Note: every value here is a machine-learned estimate of the named method's result; none was calculated or measured. Some random noise has been added.

For the binding energy (energy released when two neutral defects form a neutral pair) of the first-neighbour pair formed by the La-on-Ge substitution and Si at a site normally held by Ge in GeO2 (P42/mnm), ML-estimated HSE06 yields 1.09 eV.
Here the neutral-pair binding energy for the Cu_Hf substitutional defect next to one Sc atom in an interstitial position in polar orthorhombic HfO2 is given by ML-estimated HSE06 as about 8.5 eV.
Our ML-estimated HSE06 estimate of the binding energy (drop in energy from two distant neutral defects to one neutral pair) for the first-neighbour pair formed by the F_i defect and one Al atom in place of a host In atom in zinc-blende InP is about 0.8 eV.
Q: What is the ML-estimated HSE06 complex binding energy (sum of the two neutral formation energies minus that of the neutral pair) for one F atom in place of a host As atom and the B vacancy in adjacent positions in the BAs lattice? A: about 2.5 eV.
Property: pair stabilization energy (energy saved by combining two neutral defects into a neutral complex); system: a defect pair in zinc-blende BAs with Li on the B sublattice next to a vacant B site; ML-estimated HSE06 value: about 1.7 eV.
For reference, the ML-estimated HSE06 neutral-pair binding energy for a complex of As on the N sublattice and an extra Pd atom between lattice sites at nearest-neighbour separation in AlN is 0.74 eV.
